Estimates for ideal, clean interfaces

Q: What does surrogate r2SCAN+rVV10 give for Pt(001) on SnO2(100) (rutile structure) (remark: this method failed a lab check: a work of adhesion's change between two substrates)?
A: The work of separation is 1.76 J/m².

Q: What does surrogate r2SCAN+rVV10 give for P63/m Ti3Se4(10-10) on Pnma YAlO3(100) (remark: this method failed a lab check: work of separation)?
A: The work of separation is 1.49 J/m².

Task: estimate the surrogate r2SCAN+rVV10 result for RuAl(110) on a Ti-terminated Ti₂AlN(0001) substrate (remark: this method has passed no lab check, and failed one on pairs that react).
Answer: work of separation 5.39 J/m²

Q: What does surrogate r2SCAN+rVV10 give for I41md TaP(001) on I4/mcm Mo5Ge3(100)?
A: The work of separation is 3.56 J/m².